Rough figures, taken from calculations and perturbed at random

aluminum nitride, vacant Al site adjacent to a Zr dopant on an Al site (Va$_\text{Al}$–Zr$_\text{Al}$) by approximate HSE06 (remark: v_Al can rearrange into a lower defect) => E$_{b}$ (Zr$_\text{Al}^{•}$ + Va$_\text{Al}$′′ → (Zr$_\text{Al}$–Va$_\text{Al}$)′, energy released on pairing) 2.03 eV
diamond cubic Si (Fd-3m), N on Si's site next to Se on Si's site by approximate HSE06 => E$_{b}$ (N$_\text{Si}^{×}$ + Se$_\text{Si}^{•}$ → (N$_\text{Si}$–Se$_\text{Si}$)$^{•}$, energy released on pairing) 2.42 eV
alpha-quartz silica (P3$_{2}$21), H at an interstitial site adjacent to a vacant Si site (H$_\text{i}$–Va$_\text{Si}$) by approximate HSE06 => E$_{b}$ (Va$_\text{Si}$′ + H$_\text{i}^{•}$ → (Va$_\text{Si}$–H$_\text{i}$)$^{×}$, energy released on pairing) 3.54 eV
monoclinic hafnia (P2$_{1}$/c), F at an interstitial site adjacent to a Si dopant on a Hf site (F$_\text{i}$–Si$_\text{Hf}$) by approximate HSE06 (remark: Si_Hf–F_i can rearrange into a lower defect; F_i can rearrange into a lower defect) => E$_{b}$ (Si$_\text{Hf}^{×}$ + F$_\text{i}$′ → (Si$_\text{Hf}$–F$_\text{i}$)′, energy released on pairing) 1.15 eV
β-gallium(III) oxide (C2/m), C dopant on an O site adjacent to a C dopant on an O site (C$_\text{O}$–C$_\text{O}$) by approximate HSE06 (remark: C_O–C_O(+4) may not be converged; the host may rearrange around C_O–C_O(+4)) => E$_{b}$ (C$_\text{O}^{×}$ + C$_\text{O}^{••••}$ → (C$_\text{O}$–C$_\text{O}$)$^{••••}$, energy released on pairing) 2.78 eV
gallium arsenide, Sn dopant on a Ga site adjacent to a B dopant on a Ga site (Sn$_\text{Ga}$–B$_\text{Ga}$) by approximate HSE06 => E$_{b}$ (Fermi energy at the conduction band edge, energy released on pairing) -0.03 eV
rhombohedral LAO (R$\bar{3}$c), Si dopant on an Al site adjacent to a Ca dopant on a La site (Si$_\text{Al}$–Ca$_\text{La}$) by approximate HSE06 => E$_{b}$ (neutral pair from neutral constituents, energy released on pairing) 4.69 eV
4H-silicon carbide (P6$_{3}$mc), vacant C site adjacent to a vanadium dopant on a Si site by approximate HSE06 => E$_{b}$ (Fermi energy at mid-gap, energy released on pairing) 2.4 eV
monoclinic ZrO2 (P21/c), Al on Zr's site next to Al on Zr's site by approximate HSE06 => E$_{b}$ (Al$_\text{Zr}$′ + Al$_\text{Zr}$′ → (Al$_\text{Zr}$–Al$_\text{Zr}$)′′, energy released on pairing) 0.38 eV
gallium nitride, In dopant on a Ga site adjacent to a B dopant on a Ga site (In$_\text{Ga}$–B$_\text{Ga}$) by approximate HSE06 => E$_{b}$ (neutral pair from neutral constituents, energy released on pairing) 0.34 eV
zinc oxide, N dopant on an O site adjacent to an Ag dopant on a Zn site (N$_\text{O}$–Ag$_\text{Zn}$) by approximate HSE06 => E$_{b}$ (Fermi energy at the conduction band edge, energy released on pairing) -0.65 eV
α-aluminum oxide (R$\bar{3}$c), Si dopant on an Al site adjacent to a Mg dopant on an Al site (Si$_\text{Al}$–Mg$_\text{Al}$) by approximate HSE06 (remark: some electrons of Mg_Al–Si_Al(-4) may be the host's own; some electrons of Si_Al(-3) may be the host's own) => E$_{b}$ (Mg$_\text{Al}$′ + Si$_\text{Al}$′′′ → (Mg$_\text{Al}$–Si$_\text{Al}$)′′′′, energy released on pairing) -0.4 eV
HfZrO4 (Pc), vacancy of O next to a vacancy of Zr, an ordered alloy by approximate HSE06 (remark: v_Zr can rearrange into a lower defect) => E$_{b}$ (Va$_\text{O}^{•}$ + Va$_\text{Zr}$′′′′ → (Va$_\text{O}$–Va$_\text{Zr}$)′′′, energy released on pairing) 1.74 eV
diamond (carbon), C self-interstitial adjacent to a substitutional Si dopant (C$_\text{i}$–Si$_\text{C}$) by approximate HSE06 => E$_{b}$ (neutral pair from neutral constituents, energy released on pairing) 1.21 eV